Machine-learning estimates, not calculations

At the ML-HSE06 level, In on Hf's site next to Si on O's site in monoclinic HfO2 (P21/c) (remark: shallow levels aren't counted) shows a transition level above valence band (-1/-2) of 3.55 eV.
At the ML-predicted HSE06 level, the (P_Al + P_O) complex in alpha-alumina (R-3c) (remark: shallow levels aren't counted) shows a transition level above valence band (+2/+1) of 2.01 eV.
According to ML-estimated HSE06, As on Zr's site next to a vacancy of O in monoclinic ZrO2 (P21/c) (remark: shallow levels aren't counted) has a transition level above valence band (+3/+1) of 2.58 eV.
According to estimated HSE06, the (Hf_Al + N_Al) complex in wurtzite aluminum nitride (remark: shallow levels aren't counted) has a transition level above valence band (+1/0) of 2.55 eV.
According to ML-estimated HSE06, Ag on Zr's site next to Ga on Zr's site in ZrSiO4 (I41/amd) (remark: shallow levels aren't counted) has a transition level above valence band (-2/-3) of 2.07 eV.
According to surrogate HSE06, interstitial Co next to interstitial O in diamond cubic Si (Fd-3m) (remark: shallow levels aren't counted) has a transition level above valence band (+1/0) of 1.11 eV.
According to ML-estimated HSE06, K on In's site next to a vacancy of In in bixbyite In2O3 (Ia-3) (remark: shallow levels aren't counted) has a transition level above valence band (+1/0) of 0.93 eV.
At the ML-HSE06 level, C on O's site next to interstitial Fe in rutile SnO2 (P42/mnm) (remark: shallow levels aren't counted) shows a transition level above valence band (+4/+2) of 1.56 eV.
According to surrogate HSE06, Sn on La's site next to interstitial Cl in hexagonal La2O3 (P-3m1) (remark: shallow levels aren't counted) has a transition level above valence band (-2/-4) of 4.98 eV.
According to estimated HSE06, the (S_C + Cu_i) complex in 4H-silicon carbide (remark: shallow levels aren't counted) has a transition level above valence band (+3/+1) of 1.48 eV.
According to surrogate HSE06, the (Mo_Si + Ta_Hf) complex in hafnon (hafnium silicate) (remark: shallow levels aren't counted) has a transition level above valence band (-3/-4) of 6.97 eV.
At the estimated HSE06 level, the (Zr_Ge + O_i) complex in α-quartz germanium dioxide (remark: shallow levels aren't counted) shows a transition level above valence band (+1/0) of 1.66 eV.
According to ML-HSE06, the (Co_i + K_i) complex in HZO (HfZrO4) (Pc) (modeled as an ordered alloy) (remark: shallow levels aren't counted) has a transition level above valence band (+4/+3) of 1.4 eV.
According to estimated HSE06, Sc on Y's site next to a vacancy of O in cubic Y2O3 (Ia-3) (remark: shallow levels aren't counted) has a transition level above valence band (0/-1) of 5.33 eV.
At the ML-predicted HSE06 level, the (Sc_Ti + Y_Ti) complex in rutile titanium dioxide (remark: shallow levels aren't counted) shows a transition level above valence band (0/-2) of 0.59 eV.
At the ML-estimated HSE06 level, the (F_Se + Mg_W) complex in 2H-tungsten diselenide (remark: shallow levels aren't counted) shows a transition level above valence band (+1/0) of 0.03 eV.
According to ML-HSE06, the (Sn_Ga + Cl_i) complex in beta-gallium oxide (remark: shallow levels aren't counted) has a transition level above valence band (+2/+1) of 2.31 eV.
According to ML-estimated HSE06, the (Sr_Si + Cr_i) complex in α-quartz silica (P3221) (remark: shallow levels aren't counted) has a transition level above valence band (+1/0) of 2.87 eV.
At the ML-HSE06 level, the (Sn_Ga + Li_i) complex in zinc-blende gallium arsenide (remark: shallow levels aren't counted) shows a transition level above valence band (+2/0) of 1.21 eV.
At the estimated HSE06 level, the (In_Ga + V_Ga) complex in wurtzite gallium nitride (remark: shallow levels aren't counted) shows a transition level above valence band (0/-1) of 1.39 eV.
At the estimated HSE06 level, the (Cr_i + Li_i) complex in wurtzite zinc oxide (P63mc) (remark: shallow levels aren't counted) shows a transition level above valence band (+4/+3) of 0.16 eV.
According to ML-HSE06, N on C's site next to interstitial Co in C (Fd-3m) (remark: shallow levels aren't counted) has a transition level above valence band (0/-1) of 5.11 eV.
At the ML-estimated HSE06 level, the (P_Si + Y_Si) complex in beta-silicon nitride (remark: shallow levels aren't counted) shows a transition level above valence band (0/-2) of 4.44 eV.
According to ML-HSE06, the (V_O + Cl_i) complex in sinoite (disilicon dinitride oxide) (remark: shallow levels aren't counted) has a transition level above valence band (-1/-3) of 6.34 eV.
At the estimated HSE06 level, the (B_Ca + Ti_Ca) complex in calcium fluoride (CaF2) (Fm-3m) (remark: shallow levels aren't counted) shows a transition level above valence band (+1/-1) of 7.51 eV.
At the ML-HSE06 level, the (V_O + Ni_i) complex in cubic scandium oxide (Ia-3) (remark: shallow levels aren't counted) shows a transition level above valence band (+1/0) of 4.05 eV.
According to estimated HSE06, the (Fe_i + Na_i) complex in cubic boron arsenide (remark: shallow levels aren't counted) has a transition level above valence band (+2/+1) of 0.45 eV.